Estimates for ideal, clean interfaces

orthorhombic TlAgTe(100)/trigonal SiO2(10-10) interface
functional: ML-predicted r²SCAN+rVV10
work of separation (WoS): 1.21 J/m2

orthorhombic Y4C5(110)/fcc Pb(100) interface
functional: ML-predicted r²SCAN+rVV10
work of separation (WoS): 1.37 J/m2

tetragonal Ni2B(101)/tetragonal Ga2Te5(100) interface
functional: ML-predicted r²SCAN+rVV10
remark: this method failed a lab check: work of separation
work of separation (WoS): 1.8 J/m2

Pm-3m VIr3(111) on P-3m1 Ta2C(01-11)
functional: ML-predicted r²SCAN+rVV10
work of separation (WoS): 4.7 J/m2